# Learned estimates of DFT results for possibly hypothetical materials

ML-r2SCAN+rVV10 shifted to the HSE06 gap gives Rb3La2PuS6 in C2/m an ideal PCE at 0.5 μm absorber thickness (direct transitions only) of 3.0 %.